Estimated by a model fitted to DFT

Compound  Space group  Case  Method  Remark  Result
monoclinic ZrO2  -  B_Zr-F_O complex  ML-predicted HSE06  shallow levels aren't counted  thermodynamic +2/+1 level above the valence band 0.57 eV
h-BN  P63/mmc  nearest-neighbour pair of F on the N sublattice and interstitial F  surrogate HSE06  -  binding energy (positive if they attract) (F_N(+2) + F_i(-1) → F_N–F_i(+1)) 5.26 eV
wurtzite AlN  P63mc  nearest-neighbor pair of Sc replacing an Al atom and a C_Al substitution  ML-predicted HSE06  shallow levels aren't counted  energy of the 0/-1 transition above the valence band top 3.97 eV
α-quartz SiO2  -  Cr at an interstitial site and a single Ca atom replacing Si side by side  estimated HSE06  shallow levels aren't counted  (+2/+1) level measured from the valence band maximum 0.65 eV
ZB InP  -  complex of F substituting for P and a single P vacancy at nearest-neighbour separation  ML-predicted HSE06  -  binding energy of the +1 complex 0.94 eV
In0.5Ga0.5As, with In and Ga in alternate (001) planes (the real alloy is mostly random)  -  Ti replacing a Ga atom beside Mo on the Ga site  ML-predicted HSE06  shallow levels aren't counted  +2/+1 thermodynamic level (from VBM) 0.24 eV
zinc-blende SiGe  F-43m  vacancy of Ge next to interstitial Si, an ordered alloy  ML-estimated HSE06  -  binding energy (positive if they attract) (v_Ge(0) + Si_i(0) → v_Ge–Si_i(0)) 4.07 eV
sinoite (Si2N2O)  -  N on O's site next to a vacancy of Si  ML-HSE06  -  reaction energy gain for N_O(-1) + v_Si(-1) → N_O–v_Si(-2) 1.31 eV